Task: estimate the ML-r²SCAN+rVV10 with HSE06 band edges result for 1L-α-In<sub>2</sub>Se<sub>3</sub> (octahedral In down) on a Hf(0001) electrode (remark: this method failed a lab check).
Answer: electron injection barrier 0.40 eV

Q: What does ML-r²SCAN+rVV10 with HSE06 band edges give for 1L-PtS<sub>2</sub> on an Au(111) electrode (remark: this method failed a lab check)?
A: The electron injection barrier is 0.85 eV.

Q: What does ML-r²SCAN+rVV10 with HSE06 band edges give for 1L-α-In<sub>2</sub>Se<sub>3</sub> (octahedral In down) on a TaSe<sub>2</sub> electrode (remark: this method failed a lab check)?
A: The electron injection barrier is 0.25 eV.

Task: estimate the ML-r²SCAN+rVV10 with HSE06 band edges result for monolayer Bi2Te3 on Bi(01-12) (remark: this method failed a lab check).
Answer: electron injection barrier -0.65 eV